Estimated by a model fitted to DFT

{"compound": "Pm-3m VRh3(111)/P63mc CdBr2(0001) [4H polytype] junction", "method": "ML-r²SCAN+rVV10", "remark": "this method failed a lab check: work of separation", "W_sep [J m⁻²]": 0.47}
{"compound": "Fm-3m LaSe(100)/Fm-3m Pt(100) junction", "method": "ML-r²SCAN+rVV10", "W_sep [J m⁻²]": 3.23}
{"compound": "Pm-3m Sr3SnO(100)/Pm-3m FeCo(110) junction", "method": "ML-r²SCAN+rVV10", "W_sep [J m⁻²]": 2.06}
{"compound": "Fm-3m CoSi2(111)/Imm2 Cu2SnTe3(101) junction", "method": "ML-r²SCAN+rVV10", "W_sep [J m⁻²]": 1.52}